Q: What does ML-r²SCAN+rVV10 give for non-crystalline In–P–Te (19 at.% In, 10 at.% P and 71 at.% Te) (remark: a learned potential made the glass)?
A: The Young's modulus is 22.2 GPa.

Task: estimate the ML-r2SCAN meta-GGA result for Ta₆Mn₅Ru [Cm].
Answer: shear modulus 120 GPa

Task: estimate the ML-r2SCAN meta-GGA result for the InAlAs₂(001)/HfAl₃ interface.
Answer: interface energy 0.89 J/m²

Task: estimate the ML-r²SCAN+rVV10 with HSE06 band edges result for a monoclinic LaTaO₄(001)/rhombohedral MgCN₂(112̄0) junction.
Answer: valence offset (film less substrate) -1.22 eV

Task: estimate the ML-r²SCAN+rVV10 result for Ba₂PdGeO₆ [Fm3̄m].
Answer: energy of formation -1.98 eV per atom

Q: What does an ML model of a learned potential give for non-crystalline Ge–As–Te–Se (18 at.% Ge, 3 at.% As, 62 at.% Te and 17 at.% Se)?
A: The density is 5.12 g/cm³.

Task: estimate the ML-r²SCAN with HSE06 band edges result for strontium replacing silver in AgGa₃As₂Se₂ [P4̄m2] (at the defect's most favorable μ limit) (remark: further charges may be stable).
Answer: formation energy with Fermi level in mid gap 1.48 eV

Q: What does an ML model of a learned potential give for non-crystalline As–Sb–Se–S (30 at.% As, 4 at.% Sb, 35 at.% Se and 31 at.% S)?
A: The density is 3.72 g/cm³.

Task: estimate the ML-r²SCAN+U result for InGa₂NiO₆ [Ama2].
Answer: bulk modulus 176 GPa

Task: estimate the ML-r2SCAN meta-GGA result for amorphous Fe26K28Co39Hf7 (remark: a learned potential made the glass).
Answer: formation energy 0.14 eV/atom

Task: estimate the ML-r2SCAN meta-GGA result for KTaSi₃O₉ [P6̄c2].
Answer: mean electron mass 3.1 electron masses

Task: estimate the ML-r²SCAN+rVV10 result for bilayer LaOI (remark: this method failed a lab check).
Answer: work of separation 0.257 J/m²

Task: estimate the ML-HSE06 with spin–orbit coupling result for the interface of InAlAs (In fraction 0.8125) with AlGaP (Al fraction 0.5625) grown on Al₀.₁₂₅Ga₀.₈₇₅P(001) (remark: this method failed a lab check).
Answer: electron barrier from the first layer into the second 0.41 eV

Q: What does ML-GW (G0W0@r²SCAN) give for Cu2V3(PF6)F18 [R32]?
A: The estimated band gap is 4.44 eV.

Task: estimate the ML-r²SCAN+rVV10 with HSE06 band edges result for a tetragonal NiF₂(100)/tetragonal CuInSe₂(110) junction.
Answer: valence offset (film less substrate) -3.08 eV

Task: estimate the ML-r2SCAN meta-GGA result for W₃Zr/a-SiO₂ (remark: a learned potential made the glass).
Answer: unrelaxed work of separation 2.41 J/m²